Estimates only: a machine-learned model predicted what each named method would give, and no value below is a calculation or measurement. Some random noise has been added.

Within the estimated r2SCAN approximation, the relaxed adhesion energy (work per area to split the interface, minimized over which surface keeps the impurity) for a film of Cr(110) on LiCl(001) (rock salt structure) with an amount of Zr equivalent to 0.50 ML at the interface (remark: not checked against measurements) takes the value 0.6 J/m2.
In the case of a layer of TiN(001) on a substrate of VB(111) (CrB structure) with 6.7e14 Mg atoms per square centimetre sandwiched between them (remark: this method has passed no lab check, and failed one on pairs that react), the relaxed work of separation (cost per unit area of detaching the film, with the impurity on the more favourable face) from estimated r2SCAN+rVV10 is about 1.5 J/m2.
The estimated r2SCAN functional places the work of separation (relaxed separated slabs minus the joined interface, per unit area, with the impurity on its preferred side) for a layer of Mg(0001) on a substrate of Ti2N(111) (anti-rutile structure) with a sheet density of 4.7e14 Mg atoms per cm² sandwiched between them (remark: not checked against measurements) at about 1.4 J/m².
If you need the work of separation (relaxed separated slabs minus the joined interface, per unit area, with the impurity on its preferred side) for Sb(0001) deposited over 13.4 atoms/nm² of N on Ta-ended Ta2N(10-11) (ε-Fe2N structure) (remark: this method has passed no lab check, and failed one on pairs that react), estimated r2SCAN+rVV10 gives 0.40 J/m².
For Pd(001) bonded to ZnO(10-10) (wurtzite structure) with 4.8 atoms of B per square nanometre in between (remark: this method failed a lab check: a work of adhesion's change between two substrates), the estimated r2SCAN+rVV10 impurity-modified work of separation is about 2.4 J/m².
For Nb(110)/lithium niobate-type LiTaO3(10-10) with 5.0 atoms of Al per square nanometre between film and substrate (remark: not checked against measurements), the estimated r2SCAN impurity-modified work of separation is 1.3 J/m2.
